Rough figures, taken from calculations and perturbed at random

ordered Hf0.5Zr0.5O2 (Pc), substitutional N impurity at the O site neighboring a substitutional Sr impurity at the Hf site (N_{O}–Sr_{Hf}), atomically ordered alloy | approximate DFT-HSE06 | E_bind (n-type limit, E_F = E_c, positive if bound) -0.64 eV
monoclinic ZrO2, substitutional N impurity at the O site neighboring a substitutional Nb impurity at the Zr site (N_{O}–Nb_{Zr}) | approximate DFT-HSE06 | trap depth E_c − E_t (−/0) 1.05 eV
C (Fd-3m), substitutional Mg neighboring a C interstitial (Mg_{C}–C_{i}) | approximate DFT-HSE06 (remark: Mg_C–C_i(+1) has rearranged away from the named sites) | trap level E_t − E_v (−/+) 2.79 eV
zircon-type ZrSiO4, substitutional Y impurity at the Zr site neighboring a substitutional Y impurity at the Zr site (Y_{Zr}–Y_{Zr}) | approximate DFT-HSE06 | trap level E_t − E_v (−/0) 1.02 eV
HfO2 (Pca21), Sr on Hf's site next to Zr on Hf's site | approximate DFT-HSE06 | E_bind ((Sr_{Hf}-Zr_{Hf})′′ formed from Sr_{Hf}′′ + Zr_{Hf}^×, positive if bound) -0.17 eV
ZnO, Zn monovacancy neighboring the H interstitial (V_{Zn}–H_{i}) | approximate DFT-HSE06 | E_bind (neutral pair from neutral constituents, positive if bound) 4.34 eV
GaN, substitutional F impurity at the N site neighboring a substitutional Fe impurity at the Ga site (F_{N}–Fe_{Ga}) | approximate DFT-HSE06 | E_bind ((F_{N}-Fe_{Ga})^•• formed from F_{N}^•• + Fe_{Ga}^×, positive if bound) -0.25 eV
4H-SiC (P63mc), C on Si's site next to interstitial H | approximate DFT-HSE06 | E_bind ((C_{Si}-H_{i})′ formed from C_{Si}^× + H_{i}′, positive if bound) 1.05 eV
Si, interstitial Ar diffusion, q=0 | approximate DFT-r2SCAN | migration barrier for 3D percolation 0.94 eV
α-Al2O3, substitutional N impurity at the O site neighboring a substitutional Zn impurity at the Al site (N_{O}–Zn_{Al}) | approximate DFT-HSE06 | trap depth E_c − E_t (−/0) 6.38 eV
β-Ga2O3 (C2/m), Al on Ga's site next to Ge on Ga's site | approximate DFT-HSE06 | E_bind ((Al_{Ga}-Ge_{Ga})^• formed from Al_{Ga}^× + Ge_{Ga}^•, positive if bound) -0.17 eV
quartz (SiO2) (P3221), substitutional B impurity at the Si site (B_{Si}) | approximate DFT-HSE06 | trap level E_t − E_v (0/+) 0.27 eV